Estimates for ideal, clean interfaces

With ML-r²SCAN+rVV10, we obtain for C2/m Sr2Ru3O10(10-1) on Pm-3m BaNbO3(100) a work of separation of 3.48 J/m².
With ML-r²SCAN+rVV10, we obtain for Ba(110)/N-ended Ta2N(0001) (remark: this method has passed no lab check, and failed one on pairs that react) a work of separation of 2.18 J/m².
With ML-r²SCAN+rVV10, we obtain for the Nb5Ge3(101)/Mo2N(101) interface a work of separation of 4.62 J/m².
With ML-r²SCAN+rVV10, we obtain for the PdSe2(001)/orthorhombic SrZrO3(010) interface a work of separation of 0.7 J/m².
Calculations on F-43m InP(110) on P4/nmm LaCuOSe(102) with ML-r²SCAN+rVV10 yield a work of separation of 0.8 J/m².
With ML-r²SCAN+rVV10, we obtain for Fm-3m LaTe(100) on F-43m HfPdSn(100) (remark: this method failed a lab check: work of separation) a work of separation of 1.83 J/m².
Calculations on R-3m Sr2NI(10-14) on Immm Sr2PdO3(001) with ML-r²SCAN+rVV10 yield a work of separation of 0.89 J/m².
With ML-r²SCAN+rVV10, we obtain for the cubic CdSe(111)A/hexagonal BN(0001) interface a work of separation of 0.24 J/m².